Estimated by a model fitted to DFT

When Zr(0001) on Ni2Si(100) (Co2Si structure) is calculated with estimated r2SCAN+rVV10 (remark: this method has passed no lab check, and failed one on pairs that react), the work of separation W_sep is 4.21 J m⁻².

When Cmcm YSi (111) deposited on R3m BaTiO3 (11-20) is calculated with estimated r2SCAN+rVV10 (remark: this method failed a lab check: work of separation), the work of separation W_sep is 1.44 J m⁻².

We ran estimated r2SCAN+rVV10 on Pa-3 CuS2(110) on Fm-3m Co2FeAl(110) and found that its work of separation W_sep is 2.78 J m⁻².

When Pm-3m MgPd (110) deposited on R-3c Ni3C (11-23) is calculated with estimated r2SCAN+rVV10, the work of separation W_sep is 3.09 J m⁻².

We ran estimated r2SCAN+rVV10 on Cmcm ZrSi2(001) on P-6m2 NbN(10-10) and found that its work of separation W_sep is 2.39 J m⁻².

When Pnma IrGe(001) on Immm Na2PtO2(011) is calculated with estimated r2SCAN+rVV10 (remark: this method failed a lab check: work of separation), the work of separation W_sep is 0.95 J m⁻².

When I4/mmm Gd2BiO2(101) on Fm-3m ZrB12(100) is calculated with estimated r2SCAN+rVV10, the work of separation W_sep is 2.01 J m⁻².

We ran estimated r2SCAN+rVV10 on Pm-3m PdCu3 (111) deposited on P63/mmc InSe (0001) (remark: this method failed a lab check: work of separation) and found that its work of separation W_sep is 0.9 J m⁻².

When Cc Cu2GeSe3 (010) deposited on F-43m NbRuSb (110) is calculated with estimated r2SCAN+rVV10, the work of separation W_sep is 1.79 J m⁻².

We ran estimated r2SCAN+rVV10 on Pm-3m PrCd (111) deposited on P4/mmm TiAl (110) and found that its work of separation W_sep is 2.1 J m⁻².

When the Pt3Sn (111)/fluorite-type SrF2 (110) interface is calculated with estimated r2SCAN+rVV10 (remark: this method failed a lab check: a work of adhesion's change between two substrates), the work of separation W_sep is 0.51 J m⁻².

We ran estimated r2SCAN+rVV10 on R-3m RbSmO2 (10-11) deposited on P63/mmc CaIn2P2 (0001) and found that its work of separation W_sep is 0.74 J m⁻².

When P63/mmc La(0001) on Pmmn TaNi3(001) is calculated with estimated r2SCAN+rVV10, the work of separation W_sep is 3.51 J m⁻².

We ran estimated r2SCAN+rVV10 on Cmcm Zr3AlN (001) deposited on R-3m Al4C3 (0001) (remark: this method failed a lab check: work of separation) and found that its work of separation W_sep is 2.12 J m⁻².

When Fm-3m Ni (110) deposited on Fm-3m Au (111) is calculated with estimated r2SCAN+rVV10, the work of separation W_sep is 3.24 J m⁻².

We ran estimated r2SCAN+rVV10 on Fm-3m Ag (111) deposited on R-3m CsICl2 (01-12) (remark: this method failed a lab check: work of separation) and found that its work of separation W_sep is 0.4 J m⁻².

We ran estimated r2SCAN+rVV10 on C2/m NbAs2(20-1) on P213 OsSi(110) (remark: this method failed a lab check: work of separation) and found that its work of separation W_sep is 2.53 J m⁻².

When Fd-3m LaRh2 (100) deposited on Pm-3m TiRe (111) is calculated with estimated r2SCAN+rVV10, the work of separation W_sep is 4.16 J m⁻².

When I41md NbP (001) deposited on Cmcm NiB (111) is calculated with estimated r2SCAN+rVV10, the work of separation W_sep is 4.57 J m⁻².

We ran estimated r2SCAN+rVV10 on Im-3m Cs(100) on Fm-3m SrSe(100) (remark: this method failed a lab check: work of separation) and found that its work of separation W_sep is 0.24 J m⁻².

We ran estimated r2SCAN+rVV10 on Cmcm CaAg(111) on I-43d Sc4C3(110) (remark: this method failed a lab check: work of separation) and found that its work of separation W_sep is 1.68 J m⁻².

We ran estimated r2SCAN+rVV10 on I4/mmm In (110) deposited on Cmcm ScGe2 (010) and found that its work of separation W_sep is 1.48 J m⁻².

We ran estimated r2SCAN+rVV10 on Pnma Ru2Si (010) deposited on Fm-3m SrO (100) (remark: this method failed a lab check: work of separation) and found that its work of separation W_sep is 0.95 J m⁻².

We ran estimated r2SCAN+rVV10 on Pm-3m SmRh (100) deposited on C2/m CoGe (110) and found that its work of separation W_sep is 3.82 J m⁻².